The numbers that follow are not calculations or measurements: all are machine-learned estimates of what the specified method would give. Some random noise has been added.

The entry for Co(0001) on CaF2(111) with a sheet density of 6.6e14 chlorine atoms per cm² where the two meet (remark: this method failed a lab check: a work of adhesion's change between two substrates) records the estimated r²SCAN+rVV10 relaxed separation work as 0.37 J/m².
Note on a Ta-for-Si substitution adjacent to a Mn interstitial (Ta(Si)–Mn(i)) in zinc-blende SiGe (F-43m, No. 216, an ordered alloy): binding energy (positive if they attract) (between neutral defects) with estimated HSE is about 1.6 eV.
In estimated r²SCAN, the solute segregation energy (energy with the dopant at its preferred interface site less that with it in the semiconductor) associated with a single sulfur interstitial at the Si(100) face beneath a layer of a-Al2Mg2O5 (remark: an idealized interface; a learned potential made the glass) is -1.3 eV.
Modelling an extra ruthenium atom between lattice sites added to the NV cluster in diamond cubic Si (#227) with estimated HSE, one finds that the trap binding energy (last interstitial only, all species neutral, positive if trapped) is 4.0 eV.
We consider the Ta_i defect at the interface that Si(111) forms with ScZn12 (remark: an idealized interface), for which the estimated r²SCAN segregation energy per dopant atom is about -1.1 eV.
The estimated HSE functional places the pairing energy (> 0 is attractive) for neutral pair from neutral constituents for As on N's site next to H on N's site in BN (F-43m) at about 1.36 eV.
With estimated r²SCAN, the interfacial segregation energy for a substitutional tin atom at the interface of BaSi on Ge(111) (remark: an idealized interface) is about -0.61 eV.
For reference, the estimated r²SCAN segregation energy per dopant atom for an extra copper atom between lattice sites at the junction of Ir and Si(100) (remark: an idealized interface) is about -1.9 eV.
Evaluating the relaxed separation work for an interface holding chlorine at a coverage of 0.58 ML between Pd(111) and MoC(10-10) (remark: not checked against measurements) with estimated r²SCAN gives about 0.5 J/m².
Modelling Y-terminated YB2(11-21) covered first with 5.6e14 sulfur atoms per square centimetre and then with RuAl(110) (remark: this method has passed no lab check, and failed one on pairs that react) with estimated r²SCAN+rVV10, one finds that the relaxed interfacial work of separation is 1.7 J/m².
Using estimated r²SCAN, we find that the segregation energy for phosphorus occupying one Si site at the boundary between Si(100) and a film of BaGe6 (remark: an idealized interface) is -1.6 eV.
Density functional theory with estimated HSE puts the capture energy (drop in energy on adding one neutral interstitial to the neutral cluster) for one chlorine atom in an interstitial position bound to a vacant site bordered by two B in substitutional positions in diamond-cubic Ge (Fd-3m) at 4.1 eV.
We consider an interstitial hydrogen atom at the interface of Re on Si(111) (remark: an idealized interface), for which the estimated r²SCAN bulk-to-interface transfer energy (dopant energy at the best interface site minus that in the semiconductor) is -1.3 eV.
Estimated r²SCAN predicts the best-site segregation energy for gallium occupying one Si site at the buried interface of HfIr3 (relaxed from COD 1522740)-covered Si(100) (remark: an idealized interface) to be -0.8 eV.
The relaxed adhesion energy (work per area to split the interface, minimized over which surface keeps the impurity) that estimated r²SCAN+rVV10 assigns to In(101) bonded to YF3(111) with sulfur at an areal density of 11.8 nm^-2 in between (remark: this method failed a lab check: a work of adhesion's change between two substrates) is 0.4 J/m².
